Machine-learning estimates for possibly hypothetical materials.

Crystal  Method  Remark  Mass per unit volume [g/cm^3]
amorphous Fe-Ni-B alloy (10 at.% Ni and 9 at.% B, balance Fe)  ML-r2SCAN  a learned potential made the glass  7.63
amorphous tin indium tungsten oxide (In/(Sn+In+W) = 0.14, W/(Sn+In+W) = 0.14)  ML-r2SCAN+rVV10  a learned potential made the glass  6.65
a-Sb-Na-As-La (21 at.% Na, 20 at.% As and 16 at.% La, balance Sb)  ML-r2SCAN+rVV10  a learned potential made the glass  5.38
a-Si-Ge-As-Te (20 at.% Ge, 11 at.% As and 8 at.% Te, balance Si)  ML-r2SCAN+rVV10  a learned potential made the glass  3.99
amorphous Si44La25Ca17P14 oxide  ML-r2SCAN+rVV10  a learned potential made the glass  3.72
amorphous MgTa alloy  ML-r2SCAN  a learned potential made the glass  8.23
amorphous Ag9Te91  ML-r2SCAN+rVV10  a learned potential made the glass  6.16
amorphous Te39Al29Pb17Ti15 oxide  ML-r2SCAN+rVV10  a learned potential made the glass  5.26
amorphous aluminum zirconium barium oxide (Zr/(Al+Zr+Ba) = 0.15, Ba/(Al+Zr+Ba) = 0.14)  ML-r2SCAN+rVV10  a learned potential made the glass  3.90
a-Te-Ge-Se (29 at.% Ge and 29 at.% Se, balance Te)  ML-r2SCAN+rVV10  a learned potential made the glass  4.93
amorphous niobium germanium oxide (Ge/(Nb+Ge) = 0.33)  ML-r2SCAN+rVV10  a learned potential made the glass  3.97
amorphous titanium silicon tantalum oxide (Si/(Ti+Si+Ta) = 0.19, Ta/(Ti+Si+Ta) = 0.14)  ML-r2SCAN+rVV10  a learned potential made the glass  4.21